Surrogate-model predictions for real and hypothetical materials:

Task: estimate the ML-r2SCAN+rVV10 with HSE06 band edges result for RuAl(110) on InTaO4(−111) (wolframite structure).
Answer: electron injection barrier 1.92 eV

Q: What does ML-r2SCAN+rVV10 with HSE06 band edges give for Au(001) on CaO(001) (rock salt structure)?
A: The electron injection barrier is 3.43 eV.

Q: What does ML-r2SCAN+rVV10 with HSE06 band edges give for the Bi₂O₃ (1̄01) (bismite type)–Zn (0001) interface?
A: The electron injection barrier is 1.33 eV.

Task: estimate the ML-r2SCAN+rVV10 with HSE06 band edges result for Rh(001) on BAs(110) (zinc blende structure).
Answer: electron injection barrier 1.60 eV

Task: estimate the ML-r2SCAN+rVV10 with HSE06 band edges result for Al(001) on Ta3N5(011) (pseudobrookite structure).
Answer: electron injection barrier 0.06 eV

Q: What does ML-r2SCAN+rVV10 with HSE06 band edges give for the ScPO₄ (100) (zircon type)–Mo (110) interface?
A: The electron injection barrier is 1.97 eV.

Q: What does ML-r2SCAN+rVV10 with HSE06 band edges give for the La-terminated La₂SiO₅ (010) (X1 oxyorthosilicate type)–Mo (110) interface?
A: The electron injection barrier is 1.98 eV.

Task: estimate the ML-r2SCAN+rVV10 with HSE06 band edges result for the Ga₂O₃ (112̄0) (corundum structure)–RuAl (110) interface.
Answer: electron injection barrier 0.64 eV

Q: What does ML-r2SCAN+rVV10 with HSE06 band edges give for the Si₃N₄ (101̄0) (α-silicon nitride structure)–Ga (010) interface?
A: The electron injection barrier is 3.75 eV.

Q: What does ML-r2SCAN+rVV10 with HSE06 band edges give for Rh(111) on CaSnO3(001) (orthorhombic perovskite structure)?
A: The electron injection barrier is 1.06 eV.

Q: What does ML-r2SCAN+rVV10 with HSE06 band edges give for the Sr-terminated SrHfO₃ (101) (orthorhombic perovskite type)–Tl (0001) interface?
A: The electron injection barrier is 2.74 eV.

Task: estimate the ML-r2SCAN+rVV10 with HSE06 band edges result for the Sn-terminated SrSnO₃ (010) (orthorhombic perovskite type)–Cr (110) interface.
Answer: electron injection barrier 0.17 eV

Q: What does ML-r2SCAN+rVV10 with HSE06 band edges give for the In₂O₃ (112̄0) (corundum structure)–Pb (001) interface?
A: The electron injection barrier is -0.63 eV.

Q: What does ML-r2SCAN+rVV10 with HSE06 band edges give for the BaO (001) (rock salt type)–K (110) interface?
A: The electron injection barrier is 0.66 eV.

Q: What does ML-r2SCAN+rVV10 with HSE06 band edges give for the PbWO₄ (001) (scheelite type)–NiAl (110) interface?
A: The electron injection barrier is 1.25 eV.

Q: What does ML-r2SCAN+rVV10 with HSE06 band edges give for the LiAlO₂ (100) (γ-LiAlO2 type)–In (101) interface?
A: The electron injection barrier is 2.12 eV.

Q: What does ML-r2SCAN+rVV10 with HSE06 band edges give for the Si-terminated La₂SiO₅ (010) (X1 oxyorthosilicate type)–CuZn (110) interface?
A: The electron injection barrier is 2.31 eV.

Q: What does ML-r2SCAN+rVV10 with HSE06 band edges give for the SrO (110) (rock salt type)–Sn (100) interface?
A: The electron injection barrier is 1.27 eV.

Task: estimate the ML-r2SCAN+rVV10 with HSE06 band edges result for the LaInO₃ (100) (orthorhombic perovskite type)–Hf (0001) interface.
Answer: electron injection barrier 0.60 eV

Task: estimate the ML-r2SCAN+rVV10 with HSE06 band edges result for the BeO (112̄0) (wurtzite type)–Pt₃Sn (111) interface.
Answer: electron injection barrier 5.54 eV

Task: estimate the ML-r2SCAN+rVV10 with HSE06 band edges result for the LaScO₃ (001) (orthorhombic perovskite type)–Cr (110) interface.
Answer: electron injection barrier 1.44 eV

Task: estimate the ML-r2SCAN+rVV10 with HSE06 band edges result for Ta(110) on LiCl(110) (rock salt structure).
Answer: electron injection barrier 3.00 eV

Q: What does ML-r2SCAN+rVV10 with HSE06 band edges give for the AlN (101̄0) (wurtzite type)–Y (0001) interface?
A: The electron injection barrier is 2.38 eV.

Q: What does ML-r2SCAN+rVV10 with HSE06 band edges give for Cu(111) on Li2O(110) (antifluorite structure)?
A: The electron injection barrier is 3.66 eV.

Q: What does ML-r2SCAN+rVV10 with HSE06 band edges give for the BN (0001) (layered boron nitride structure)–Sb (0001) interface?
A: The electron injection barrier is 3.21 eV.

Task: estimate the ML-r2SCAN+rVV10 with HSE06 band edges result for the YTaO₄ (010) (M′-fergusonite type)–Ti (0001) interface.
Answer: electron injection barrier 1.20 eV

Task: estimate the ML-r2SCAN+rVV10 with HSE06 band edges result for the ZnTiO₃ (101̄4) (ilmenite type)–Os (0001) interface.
Answer: electron injection barrier 1.64 eV

Q: What does ML-r2SCAN+rVV10 with HSE06 band edges give for the YVO₄ (110) (zircon type)–Li (110) interface?
A: The electron injection barrier is 0.23 eV.

Q: What does ML-r2SCAN+rVV10 with HSE06 band edges give for the Ga₂O₃ (011̄2) (corundum structure)–Sn (100) interface?
A: The electron injection barrier is 0.93 eV.

Q: What does ML-r2SCAN+rVV10 with HSE06 band edges give for the Li₃PO₄ (110) (lithiophosphate type)–TiN (001) interface?
A: The electron injection barrier is 3.07 eV.

Q: What does ML-r2SCAN+rVV10 with HSE06 band edges give for RuAl(110) on CaMoO4(001) (scheelite structure)?
A: The electron injection barrier is 0.71 eV.

Task: estimate the ML-r2SCAN+rVV10 with HSE06 band edges result for the ThO₂ (110) (fluorite type)–TiAl (101) interface.
Answer: electron injection barrier 2.01 eV